Learned estimates of DFT results for possibly hypothetical materials.

With an ML model of a dielectric-dependent hybrid + SOC, we obtain for the β-AlGaO3/β-Al0.75In0.5Ga0.75O3 heterojunction on β-AlGaO3(−201) (remark: this method failed a lab check) a valence band discontinuity ΔEv (positive if higher in β-AlGaO3) of -0.58 eV.
Calculations on the Si0.625Ge0.375/Al0.1875Ga0.8125As heterojunction on Si0.875Sn0.125(001) with ML-HSE06 + SOC (remark: this method failed a lab check) yield a valence band discontinuity ΔEv (positive if higher in Si0.625Ge0.375) of 0.15 eV.
With ML-DFT (r2SCAN), we obtain for the a-ZrO2–crystalline HfTiN2 interface (remark: a learned potential made the glass) an unrelaxed Wad of 2.58 J m-2.
Calculations on melt-quenched amorphous Y-doped La2O3 (10 cation % Y) with ML-r2SCAN with HSE06's shift (remark: a learned potential made the glass; this method failed a lab check) yield a predicted Tauc gap energy ET of 4.89 eV.
With ML-r2SCAN+rVV10, we obtain for orthorhombic Au2 Ba1 S4 Sn1 (I222, #23) a compression modulus of 33.9 GPa.
With ML-DFT (r2SCAN), we obtain for Zn and Sr on each other's sites in BaSr6Zn2 (C2/m) (charge: 0) a swap energy ΔE_swap for two nearby atoms of 1.44 eV.
With ML-r2SCAN+rVV10, we obtain for tetragonal K2 Sc1 Te4 U1 (P-4m2, #115) an average electron effective mass of 0.69 m0.
With ML-DFT (r2SCAN), we obtain for cubic Bi3 O12 Sb5(100) surface (I-43m, #217) an ionization potential of 5.37 eV.
With ML-DD-RSH-CAM, we obtain for Al_Sn in stannite Cu2BeSnS4 (remark: further charges may be stable) a transition level ε(0/-) measured from the VBM of 0.40 eV.
With ML-RPBE, we obtain for the (10-10) surface of ScMnP (P-62m) an Ead of S using RPBE of -2.97 eV.
With ML-DFT (r2SCAN), we obtain for tetragonal C2 Ce2 W1(210) surface (P4_2/mnm, #136) a workfunction of 2.80 eV.
With ML-r2SCAN+rVV10, we obtain for rhombohedral O1 Se2 Y2 (R-3m, #166) (temperature: 300) a mean κ_lat at 300 K with no phonon–isotope scattering (r2SCAN phonon BTE) of 7.4 W/(m·K).